# Estimates from a network trained on simulations

At the ML-r²SCAN and r²SCAN+rVV10 level, Au3AsS3 [R3c] shows an electronic permittivity of 8. According to ML-r²SCAN and r²SCAN+rVV10, SrGa2Se2S2 [Cccm] has an electronic permittivity of 5.3. At the ML-HSE06 hybrid DFT level, Ag2ScBSe4 [I-4] shows an electronic permittivity of 6.7. At the ML-r2SCAN meta-GGA level, double perovskite Ba2LuOsO6 shows an electronic permittivity by r2SCAN of 5.5. According to ML-r2SCAN meta-GGA, CoBO3 [Pbca] has an electronic permittivity of 6.3. At the ML-r2SCAN meta-GGA level, MgPdSeO6 [P-31c] shows an electronic permittivity of 5.4. At the ML-r2SCAN meta-GGA level, RbLi6(LuO3)2F [P2/c] shows an electronic permittivity by r2SCAN of 3.1. According to ML-HSE06, on the structure from r²SCAN, Ba4SrHf5O15 [R-3m] has an electronic permittivity in HSE06 of 4.1. According to ML-r2SCAN meta-GGA, Cd3In6Cl2O11 [P21/c] has an electronic permittivity of 4.3. According to ML-HSE06 hybrid DFT, Ag3(AsF6)F2 [C222] has an electronic permittivity of 2.3. According to ML-HSE06 hybrid DFT, YCrNbO7 [R3m] has an electronic permittivity of 3.7. According to ML-HSE06 hybrid DFT, RbLi2(NH2)3 [Cmcm] has an electronic permittivity of 2.6.